Compound  Space group  System  Method  WF [eV]
SrPd9Hg2  I4/mmm, no. 139  (001) slab  ML-r2SCAN meta-GGA  4.28